Formula & Space group & Case & Method & Remark & Result \\
\hline
film of Cr$_2$AlC(0001) [P6$_3$/mmc] on MgPdF$_6$(21$\bar{3}$$\bar{2}$) [R$\bar{3}$] & - & - & ML-r²SCAN+rVV10 with HSE06 band edges & this method failed a lab check & Φ$_{Bn}$ 0.96 eV \\
Mg1 S1 & Fm$\bar{3}$m & phosphorus dopant on a sulfur site & ML-r²SCAN with HSE06 band edges & further charges may be stable & (0/1-) CTL above the VBM 1.30 eV \\
HfPdGa8 & Imm2 & (001) surface & ML-r2SCAN meta-GGA & - & fluorine adsorption energy calculated with the r²SCAN functional -0.73 eV \\
Nb1 Ru1 S4 & P$\bar{6}$m2 & - & ML-optB86b-vdW & - & predicted bandgap 0.00 eV \\